Fm-3m NbN(100) on Pca21 PtGeSe(010) was studied in ML-r2SCAN+rVV10 with HSE06 band edges (remark: this method failed a lab check), where its n-type barrier height equals 0.3 eV.
an ordered Mg0.5Cd0.5Ag3(110) slab (space group Fm-3m) was studied in ML-DFT-r2SCAN, where its surface formation energy equals 1.0 J/m^2.
Within ML-r2SCAN+rVV10, ULiCsTe3 (space group Cmcm) is found to have a mh* of 3 m₀.
Within ML-RPBE, an OsZrN(101) slab (space group Pnma) is found to have an energy of oxygen adsorption with the revised Perdew–Burke–Ernzerhof (RPBE) functional of -1.3 eV.
Within ML-r2SCAN with HSE06's shift, amorphous Al0.52La0.27Zr0.21O1.6 (remark: a learned potential made the glass; this method failed a lab check) is found to have a predicted Tauc optical gap of 5.6 eV.
an InLi3O3(112) slab (space group P1) was studied in ML-r2SCAN+rVV10, where its surface formation energy equals 1.1 J/m^2.
Within ML-DFT-HSE06, a BeCdS2(101) slab (space group I-42d) (from the bulk band edges) is found to have an E_vac − E_VBM of 6.9 eV.
amorphous SiO2/HfO2 with a dipole layer of Mo oxide was studied in ML-DFT-r2SCAN (remark: a learned potential made the glass; this method failed a lab check; the HfO2 is largely crystalline), where its Vth shift equals -0.25 V.
Within ML-DFT-r2SCAN, HfO2 covered by Pb3Zn, with 4.5 interfacial O atoms per nm² (remark: a learned potential made the glass; this method failed a lab check) is found to have an eWF of 4.7 eV.
Within ML-DFT-r2SCAN, a dilute Sr solute in Ir (iridium) (space group Fm-3m) is found to have an enthalpy of dissolution of the solute from its elemental form of 3.5 eV.
F-43m ZnS(110) on P-1 HfZrO4(001) [baddeleyite (001)] was studied in ML-r2SCAN+rVV10 (remark: this method failed a lab check), where its work of separation equals 0.9 J/m^2.
SiSSb2 (space group P4/mmm) was studied in ML-r2SCAN+rVV10, where its free-carrier plasma frequency equals 7.0 eV.
Within ML-r2SCAN+U, MnTi3Sn2P6O24 (space group P1) is found to have a G-modulus of 34 GPa.
amorphous InZnSnOx (In:Zn:Sn = 43:40:17) was studied in ML-r2SCAN+rVV10 (remark: a learned potential made the glass), where its per-atom formation energy equals -1.7 eV per atom.
Within ML-r2SCAN+rVV10 with HSE06 band edges, a substitutional Ni impurity at the Cd site (Ni_Cd) in ordered Hg0.5Cd0.5Te (space group P3m1) (remark: further charges may be stable) is found to have an acceptor ionization energy (0/−1) of 0.6 eV.
Within ML-DFT-r2SCAN, C15H12N4O4S (space group P-1) is found to have a static k value of 4.3.